ML-r2SCAN+rVV10 gives cubic ScLa₂CaN in #225 a C12 of 32 GPa.

ML-DFT-r2SCAN predicts that hexagonal Al₂Pt₃Sr in #191 has an ε_1 at 633 nm of -10.6.

ML-DFT-r2SCAN predicts that rhombohedral Ni₈Mg₂YLa in #160 has a C33 of 219 GPa.

ML-r2SCAN+U gives tetragonal VTiCoO₆ in #102 a valence-band density-of-states effective mass of 3.35 mₑ.

ML-r2SCAN+rVV10 and r2SCAN predicts that tetragonal InCuGeTe₄ in #82 has an effective d_33 along the optimum direction of 3.4 pC/N.

ML-r2SCAN+rVV10 gives the (100) face of orthorhombic GeAg₂Te₂ in #62 a predicted energy gap at the surface of 0.42 eV.

ML-r2SCAN shifted to the HSE06 gap gives monoclinic Pr₂SrRb₂SO₄ in #6 a birefringence Δn at 589 nm of 0.075.

ML-DFT-r2SCAN gives tetragonal BiRh₂Sr₂ in #127 (remark: probably metallic, and in good metals electrons carry most of the heat) a minimal lattice thermal conductivity (k_min) of 0.464 W/(m·K).

ML-DFT-r2SCAN gives monoclinic Al₂Au₃Ag₂ in #12 a product of resistivity and mean free path of 13.0 ×10⁻¹⁶ Ω m².

ML-DFT-r2SCAN gives rhombohedral Pd₄MgZnGe₂ in #166 a reflectivity for light of wavelength 550 nm of 39.4 %.

ML-DFT-r2SCAN predicts that monoclinic PdCu₂ScLa₂O₇ in #14 has a N(E_F) of 0.139 per eV per atom.

ML-DFT-r2SCAN predicts that trigonal ZnSrO₂ in #152 has a magnitude of the piezoelectric charge constant under hydrostatic pressure of 0.00 pC/N.